Surrogate-model predictions

estimated HSE06 predicts that interstitial Ta with charge 0 in β-Si3N4 has a migration enthalpy of 1.08 eV.

ML-r2SCAN gives mobile interstitial Cu, q = 0 in HfSiO4 in I41/amd (zircon-type) an activation energy for migration of 0.14 eV.

surrogate r2SCAN gives the 0 state of Hf interstitial in AlN (wurtzite) a migration energy of 1.69 eV.

ML-r2SCAN predicts that Mn_Si + V_Si complex in charge state +1 in SiC in P63mc (4H) has a migration energy of 5.5 eV.

estimated HSE06 predicts that Ga_Al with a neighbouring V_Al [-3] in AlAs (zinc-blende) has a migration barrier of 1.98 eV.

ML-estimated r2SCAN predicts that Hf migration by the interstitial mechanism in Si in Fd-3m (diamond-cubic, charge +2) has a migration barrier of 1.91 eV.

ML-estimated r2SCAN predicts that mobile interstitial Al [+1] in ZnTe in F-43m (zinc-blende) has a migration enthalpy of 1.01 eV.

ML-r2SCAN gives Ni on Co moving with a neighbouring V_Co in CoSi2 in Fm-3m (fluorite-type) a rate-limiting migration barrier of 2.6 eV.

surrogate r2SCAN predicts that mobile interstitial Zn [+2] in monoclinic ZrO2 has an energy barrier for diffusion (excluding formation) of 2.15 eV.

surrogate r2SCAN gives Fe in interstitial configuration [+2] in C in Fd-3m (diamond-cubic) a migration barrier of 2.47 eV.

ML-estimated r2SCAN predicts that N(S) diffusing via V(S), q = +1 in zinc-blende ZnS has an activation energy for migration of 1.98 eV.

ML-estimated r2SCAN gives the -1 state of Au_int in germanium a migration enthalpy of 0.49 eV.